Surrogate-model predictions for possibly hypothetical materials (not calculations)

compound; functional; remark; formation energy [eV atom⁻¹]
amorphous Hf64Zr18Sr18 oxide; ML-r2SCAN+rVV10; a learned potential made the glass; -3.68